Surrogate-model predictions (not first-principles results).

According to ML-DFT-r2SCAN, YAl3 [P63/mmc] has a mean sound speed of 4.22 km/s.
According to ML-r2SCAN+U, Na7GaCr10O20 [R3m] has a mean sound speed of 4.61 km/s.
At the ML-DFT-r2SCAN level, Ca2Ir2Ge2C [C2/m] shows a mean sound speed of 2.76 km/s.
At the ML-DFT-r2SCAN level, Ni6CuZn2 [C2/m] shows a mean sound speed of 3.23 km/s.
According to ML-r2SCAN+rVV10, C14H28N2O12Ba [P-1] has a mean sound speed of 2.51 km/s.
At the ML-DFT-r2SCAN level, ScSbO4 [Cmmm] shows a mean sound speed of 4.85 km/s.
At the ML-r2SCAN+rVV10 level, Y4N [Pm-3m] shows a mean sound speed of 3.28 km/s.
According to ML-DFT-r2SCAN, Tl3Cu8F26 [I41/amd] has a mean sound speed of 2.45 km/s.
At the ML-DFT-r2SCAN level, Y2P5 [Pmmn] shows a mean sound speed of 3.85 km/s.
According to ML-DFT-r2SCAN, Y2GaS [Cmcm] has a mean sound speed of 3.57 km/s.
According to ML-DFT-r2SCAN, TaBe8Ag2Sb3O18 [P-1] has a mean sound speed of 3.96 km/s.
At the ML-DFT-r2SCAN level, Ta14WIr [Cmmm] shows a mean sound speed of 2.33 km/s.
According to ML-DFT-r2SCAN, Ti2MnCoNi2Ga2 [I4/mmm] has a mean sound speed of 3.72 km/s.
According to ML-DFT-r2SCAN, In8As7N [F-43m] has a mean sound speed of 2.47 km/s.
According to ML-DFT-r2SCAN, Os4Ge3 [Pnma] has a mean sound speed of 2.88 km/s.
At the ML-DFT-r2SCAN level, Rh4AlMg3 [R3] shows a mean sound speed of 3.51 km/s.
According to ML-DFT-r2SCAN, Pd2RuIn8 [P4/mmm] has a mean sound speed of 2.19 km/s.
According to ML-r2SCAN+rVV10, Cs(PH3)OH [P21/c] has a mean sound speed of 1.67 km/s.
At the ML-DFT-r2SCAN level, Y26Al3Zn2 [P-62m] shows a mean sound speed of 2.66 km/s.
At the ML-DFT-r2SCAN level, Mg2Sc8IrW [P2/m] shows a mean sound speed of 2.83 km/s.
At the ML-DFT-r2SCAN level, Y3VZn2 [P4/mmm] shows a mean sound speed of 2.92 km/s.
According to ML-DFT-r2SCAN, Mn5As [I4/mmm] has a mean sound speed of 2.94 km/s.
At the ML-DFT-r2SCAN level, Pd3Ti3Ge2Pt [P-62m] shows a mean sound speed of 2.73 km/s.
According to ML-DFT-r2SCAN, Mg2Ir2Ni [Immm] has a mean sound speed of 2.66 km/s.